Estimated by a model fitted to DFT

Calculations on a defect pair of substitutional magnesium on the germanium site and substitutional phosphorus on the germanium site in hexagonal germanium dioxide with ML-predicted HSE yield a pair binding energy for Mg_Ge (q = -1) + P_Ge (q = +1) -> (Mg_Ge–P_Ge) (q = 0) (energy cost of separating the pair) of 1.45 eV.

Calculations on Ga on Si's site next to P on Si's site in diamond cubic Si in Fd-3m with ML-predicted HSE yield a pair binding energy for Ga_Si (q = -1) + P_Si (q = +1) -> (Ga_Si–P_Si) (q = 0) (energy cost of separating the pair) of 0.78 eV.